{"formula": "rhombohedral Bi2Te2S(0001) with a rhombohedral Ba2NF(10-11) overlayer", "xc": "ML-r²SCAN+rVV10", "remark": "this method failed a lab check", "W_sep [J m⁻²]": 0.49}
{"formula": "tetragonal WO3(001) with a pyrite-type PdSb2(100) overlayer", "xc": "ML-r²SCAN+rVV10", "remark": "this method failed a lab check", "W_sep [J m⁻²]": 0.51}
{"formula": "monoclinic AlNbO4(110) with a cubic CaS(100) overlayer", "xc": "ML-r²SCAN+rVV10", "remark": "this method failed a lab check", "W_sep [J m⁻²]": 0.73}
{"formula": "trigonal Ag2F(01-11) with a trigonal SiO2(10-10) overlayer", "xc": "ML-r²SCAN+rVV10", "remark": "this method failed a lab check", "W_sep [J m⁻²]": 2.06}
{"formula": "orthorhombic PbZrO3(011) with a 413 MAX phase AlTi4N3(0001) overlayer", "xc": "ML-r²SCAN+rVV10", "remark": "this method failed a lab check", "W_sep [J m⁻²]": 2.91}
{"formula": "tetragonal Mn3Ga(001) with a wurtz-stannite Cu2HgSiSe4(010) overlayer", "xc": "ML-r²SCAN+rVV10", "remark": "this method failed a lab check", "W_sep [J m⁻²]": 1.98}
{"formula": "rhombohedral RbSmS2(0001) with a cubic SrO(100) overlayer", "xc": "ML-r²SCAN+rVV10", "remark": "this method failed a lab check", "W_sep [J m⁻²]": 0.21}
{"formula": "orthorhombic Na3AgO2(110) with a rhombohedral NiS(11-20) overlayer", "xc": "ML-r²SCAN+rVV10", "remark": "this method failed a lab check", "W_sep [J m⁻²]": 1.08}
{"formula": "cubic ZnS(111)A with a cubic MgAu(111) overlayer", "xc": "ML-r²SCAN+rVV10", "remark": "this method failed a lab check", "W_sep [J m⁻²]": 1.15}
{"formula": "Pm-3m PrMg(100) on F-43m InAs(100)", "xc": "ML-r²SCAN+rVV10", "remark": "this method failed a lab check", "W_sep [J m⁻²]": 2.74}
{"formula": "cubic C(110) with a cubic KBr(100) overlayer, coincidence cell 2", "xc": "ML-r²SCAN+rVV10", "remark": "this method failed a lab check", "W_sep [J m⁻²]": 0.27}
{"formula": "rhombohedral RbLaSe2(10-14) with an orthorhombic SrSn(010) overlayer", "xc": "ML-r²SCAN+rVV10", "remark": "this method failed a lab check", "W_sep [J m⁻²]": 0.53}
{"formula": "cubic KMnF3(110) with a tetragonal Pd4Se(100) overlayer", "xc": "ML-r²SCAN+rVV10", "remark": "this method failed a lab check", "W_sep [J m⁻²]": 0.89}
{"formula": "γ′-Cu3Al(100) with a cubic SrF2(111) overlayer", "xc": "ML-r²SCAN+rVV10", "remark": "this method failed a lab check", "W_sep [J m⁻²]": 0.74}
{"formula": "Fm-3m MgSe(100) on Pnma Ca3AsN(001), fit 4", "xc": "ML-r²SCAN+rVV10", "remark": "this method failed a lab check", "W_sep [J m⁻²]": 0.74}
{"formula": "P21/m Ta2Se3(10-1) on Fm-3m Co2MnAl(100)", "xc": "ML-r²SCAN+rVV10", "remark": "this method failed a lab check", "W_sep [J m⁻²]": 1.66}
{"formula": "CuGeSe2(110) (I-42d) with a body-centered tetragonal In(110) overlayer", "xc": "ML-r²SCAN+rVV10", "remark": "this method failed a lab check", "W_sep [J m⁻²]": 0.85}
{"formula": "orthorhombic Sr2Si(100) with a cubic DyH2(110) overlayer", "xc": "ML-r²SCAN+rVV10", "remark": "this method failed a lab check", "W_sep [J m⁻²]": 1.11}
{"formula": "cubic Lu2Ti2O7(110) with a cubic BaF2(110) overlayer, coincidence cell 2", "xc": "ML-r²SCAN+rVV10", "remark": "this method failed a lab check", "W_sep [J m⁻²]": 0.74}
{"formula": "triclinic Nb2Se9(010) with a tetragonal Zn3P2(100) overlayer", "xc": "ML-r²SCAN+rVV10", "remark": "this method failed a lab check", "W_sep [J m⁻²]": 0.80}
{"formula": "orthorhombic LaGaO3(001) with a hexagonal MoS2(0001) overlayer", "xc": "ML-r²SCAN+rVV10", "remark": "this method failed a lab check", "W_sep [J m⁻²]": 0.40}
{"formula": "tetragonal AlInP2(001) [zincblende (100)] with a monoclinic Ag2SiS3(001) overlayer", "xc": "ML-r²SCAN+rVV10", "remark": "this method failed a lab check", "W_sep [J m⁻²]": 0.82}
{"formula": "orthorhombic YSi(010) with a cubic K2O(111) overlayer", "xc": "ML-r²SCAN+rVV10", "remark": "this method failed a lab check", "W_sep [J m⁻²]": 0.90}
{"formula": "chalcopyrite CuBS2(110) with a monoclinic LaNbO4(010) overlayer", "xc": "ML-r²SCAN+rVV10", "remark": "this method failed a lab check", "W_sep [J m⁻²]": 0.52}
{"formula": "tetragonal CuGaSe2(110) with a cubic SrO(100) overlayer", "xc": "ML-r²SCAN+rVV10", "remark": "this method failed a lab check", "W_sep [J m⁻²]": 0.63}
{"formula": "chalcopyrite CuBS2(103) with a cubic RbHgF3(110) overlayer", "xc": "ML-r²SCAN+rVV10", "remark": "this method failed a lab check", "W_sep [J m⁻²]": 1.05}
{"formula": "tetragonal HfO2(001) with a cubic HfC(100) overlayer", "xc": "ML-r²SCAN+rVV10", "remark": "this method failed a lab check", "W_sep [J m⁻²]": 1.55}
{"formula": "orthorhombic RuSb2(010) with a rhombohedral Sr2NI(10-14) overlayer", "xc": "ML-r²SCAN+rVV10", "remark": "this method failed a lab check", "W_sep [J m⁻²]": 0.61}
{"formula": "monoclinic TaON(111) with a marcasite-type NiSb2(110) overlayer", "xc": "ML-r²SCAN+rVV10", "remark": "this method failed a lab check", "W_sep [J m⁻²]": 0.80}
{"formula": "4H SiC(10-10) with a bcc Mo(110) overlayer", "xc": "ML-r²SCAN+rVV10", "remark": "this method failed a lab check", "W_sep [J m⁻²]": 4.02}
{"formula": "P-3m1 HfS2(0001) on Fm-3m NdTe(100)", "xc": "ML-r²SCAN+rVV10", "remark": "this method failed a lab check", "W_sep [J m⁻²]": 1.02}
{"formula": "cubic AlAs(110) with an α-Ga(111) overlayer", "xc": "ML-r²SCAN+rVV10", "remark": "this method failed a lab check", "W_sep [J m⁻²]": 1.05}